AgPSe$_{2}$ in P2$_{1}$/c was studied in ML-r2SCAN meta-GGA, where its electronic permittivity by r2SCAN equals 8.8. melt-quenched amorphous Ta$_{2}$O$_{5}$–TiO$_{2}$–GeO$_{2}$ (72.4 mol% Ta$_{2}$O$_{5}$, 15.5 mol% TiO$_{2}$, 12.1 mol% GeO$_{2}$) was studied in ML-r2SCAN+rVV10 (remark: a learned potential made the glass), where its Young's modulus equals 92 GPa. Within ML-r2SCAN meta-GGA, Mg$_{4}$In$_{2}$O$_{6}$(O$_{2}$) in P$\bar{1}$ is found to have a hole mass of 5.0 m_e. Within ML-r2SCAN meta-GGA, Ca$_{2}$Ni$_{8}$AgSnSb$_{3}$ in Imm2 is found to have a predicted band gap of 0.00 eV. Within ML-r2SCAN+rVV10, melt-quenched amorphous SiO$_{2}$–WO$_{3}$–Ta$_{2}$O$_{5}$ (60.2 mol% SiO$_{2}$, 32.3 mol% WO$_{3}$, 7.5 mol% Ta$_{2}$O$_{5}$) (remark: a learned potential made the glass) is found to have a density of 4.07 g/cm³. Within ML-r2SCAN meta-GGA, one aluminum and one nitrogen atom with their lattice sites swapped in LaRu$_{2}$Al$_{2}$N in P4/mmm (charge: 0) is found to have an energy to exchange two nearby atoms of 4.58 eV. The (111) face of K$_{4}$Sr$_{3}$AlAs$_{2}$P$_{4}$ in Pm (from the bulk band edges) was studied in ML-r2SCAN meta-GGA, where its ionization energy equals 2.54 eV. HfV5Mo6 in Immm was studied in ML-r2SCAN meta-GGA, where its formation energy equals -0.05 eV per atom.